Machine-learning estimates, not calculations

We ran ML-predicted HSE06 on the Ga-Ti pair (Gaᵢ–Ti_Ga) in beta-Ga₂O₃ (C2/m) (remark: shallow levels aren't counted) and found that its (4+/3+) transition level above the valence band is 2.2 eV.
We ran surrogate HSE06 on the W-Ti pair (W_Hf–Ti_Hf) in monoclinic HfO₂ (P2₁/c) (remark: shallow levels aren't counted) and found that its (−/2−) double acceptor level above the valence band is 5.08 eV.